formula & space group & functional & magnetic moment [μB/atom] \\
\hline
Cs1 Ge2 Te8 Ti8 & P422 & ML-r2SCAN+rVV10 & 0.000 \\
Ag1 Co1 La1 & C2/m & ML-r²SCAN & 0.001 \\